Crystal, Space group, System, Theory, Remark, Result
Ti8Si3N10, "R3m, no. 160", -, ML-DFT-r2SCAN, -, electron-phonon resistivity at 300 K 40 μΩ cm
WIr3 on 6H-SiC(000-1), -, -, ML-DFT-r2SCAN, -, interface energy per unit area 1.1 J/m²
TiAl3 on CdTe (110), -, -, ML-r2SCAN with HSE06 band edges, this method failed a lab check, electron barrier height 0.0 eV
"PbTiO3–SrHf0.25Ge0.75O3 heterointerface, strained to SrTiO3 (001)", -, -, an ML model of a dielectric-dependent hybrid with spin–orbit coupling, this method failed a lab check, conduction-band edge of SrHf0.25Ge0.75O3 above that of PbTiO3 1.0 eV
amorphous Fe42Zr30Ni13Ga15, -, -, ML-DFT-r2SCAN, a learned potential made the glass, density 7.4 g/cm³
Ca3InAs3, Pnma, "(101) surface, from the bulk band edges", ML-DFT-r2SCAN, -, IP 3.1 eV
RbNaMo3O10, "Pnma, no. 62", "Na vacancy migration, ion charge: 1, path: the easiest", ML-HSE06 on a learned potential's paths, -, migration energy barrier 1.2 eV
aluminium nitride, "P63mc, no. 186", Sc_{Al} center, ML-DD-RSH-CAM, further charges may be stable, acceptor ionization energy (-1/0) 6.4 eV